# Machine-learning estimates for materials that may not exist (not simulated directly)

compound  symmetry  case  functional  E$_{f}$ [eV]
NiTi$_{2}$N$_{3}$  Cm, #8  neutral N vacancy, N-rich  ML-DFT (r2SCAN)  0.68